Calculated results with some random noise added

1. monoclinic HfO2 (space group P21/c), W on Hf's site next to interstitial H: approximate HSE transition level below conduction band (0/-1) 0.68 eV
2. anatase titanium(IV) oxide (space group I4₁/amd), nearest-neighbor v_{O}–Mg_{Ti} pair: approximate HSE (remark: Mg_Ti–v_O(+2) is lower with its parts further apart; the host may rearrange around Mg_Ti–v_O(+2)) transition level below conduction band (+2/0) 3.15 eV